CaW2Si4 [I4/mmm]
functional: ML-r2SCAN
absorptive part of the interband relative permittivity at 1 eV: 27.2